Neural-network predictions (not simulated directly)

| compound | space group | method | remark | highest phonon wavenumber at q = 0 (without LO–TO splitting) [1/cm] |
|---|---|---|---|---|
| Cd₃Ga₂S₆ | Pmma | ML-r2SCAN+rVV10 | without LO-TO splitting | 395 |
| Ca3Pd2O6 | C2/c | ML-r2SCAN | without LO-TO splitting | 605 |
| SrCoGe | I4₁md | ML-r2SCAN | without LO-TO splitting | 241 |
| La2PoTaO7F | P-1 | ML-HSE06 | without LO-TO splitting | 823 |
| BaAl₂Te₄ | P3₁21 | ML-r2SCAN+rVV10 | without LO-TO splitting | 358 |
| Ba5Lu4SeO14 | P4/mnc | ML-r2SCAN | without LO-TO splitting | 774 |
| Lu₂MoO₆ | P321 | ML-r2SCAN | without LO-TO splitting | 823 |
| CdBeTe₂ | Pna2₁ | ML-r2SCAN+rVV10 | without LO-TO splitting | 461 |
| Be₃GeS₅ | Pnma | ML-r2SCAN+rVV10 | without LO-TO splitting | 682 |
| K8ZnP8 | R-3m | ML-r2SCAN | without LO-TO splitting | 484 |
| AlBiS | Pban | ML-r2SCAN+rVV10 | without LO-TO splitting | 474 |
| strontium chloride (SrCl₂) | Pnnm | ML-r2SCAN+rVV10 | without LO-TO splitting | 228 |
| rubidium titanyl phosphate (RbTiO(PO₄)) | Pna2₁ | ML-r2SCAN | without LO-TO splitting | 1144 |
| podlesnoite (BaCa₂(CO₃)₂F₂) | - | ML-r2SCAN | without LO-TO splitting | 1544 |
| Sr₃(CO₃)₂(OH)₂ | P2₁/c | ML-r2SCAN | without LO-TO splitting | 3384 |
| Ba2Cu2NpS5 | C2/m | ML-r2SCAN | without LO-TO splitting | 324 |
| Nb3Co2Si | Fd-3m | ML-r2SCAN | without LO-TO splitting | 400 |
| Zn₃Be₂S₅ | Cm | ML-r2SCAN | without LO-TO splitting | 582 |
| Mn₂Cu(HSeO₃)₂(SeO₃)₂ | P-1 | ML-r2SCAN | without LO-TO splitting | 2978 |
| La2Zn2O5 | C2/c | ML-r2SCAN+U | without LO-TO splitting | 624 |
| Y7VBiRuO18 | P-6m2 | ML-r2SCAN | without LO-TO splitting | 782 |
| Y11Ga20CrO48 | C2 | ML-r2SCAN | without LO-TO splitting | 743 |
| half-Heusler LiMgAs | - | ML-r2SCAN+rVV10 | without LO-TO splitting | 326 |
| ordered Sn₀.₅Ge₀.₅F₃ | Pbcn | ML-r2SCAN | without LO-TO splitting | 660 |